film of high-temperature hexagonal BaAl2O4(0001) on orthorhombic GeSe(100) by ML-r2SCAN+rVV10 (remark: this method failed a lab check) → ideal work of separation 0.77 J/m²
film of cubic SrCl2(110) on hexagonal MoSe2(0001) by ML-r2SCAN+rVV10 (remark: this method failed a lab check) → ideal work of separation 0.25 J/m²
film of hexagonal Ta3AlC2(0001) on rhombohedral InSe(0001), coincidence cell 2 by ML-r2SCAN+rVV10 (remark: this method failed a lab check) → ideal work of separation 1.94 J/m²
film of cementite-type Cr3C(011) on tetragonal Ba4Sb2O(001) by ML-r2SCAN+rVV10 (remark: this method failed a lab check) → ideal work of separation 1.64 J/m²
Pm-3m Ni3Si(100) on I41md TaP(001) by ML-r2SCAN+rVV10 (remark: this method failed a lab check) → ideal work of separation 5.65 J/m²
F-43m HoAuSn(110) on R-3c Al2O3(11-23) by ML-r2SCAN+rVV10 (remark: this method failed a lab check) → ideal work of separation 1.77 J/m²
I4/mmm MoSi2(110) on P-421m BaS3(001), fit 2 by ML-r2SCAN+rVV10 (remark: this method failed a lab check) → ideal work of separation 1.43 J/m²
film of cubic ScAl3(100) on tetragonal AgGaS2(110) by ML-r2SCAN+rVV10 (remark: this method failed a lab check) → ideal work of separation 1.49 J/m²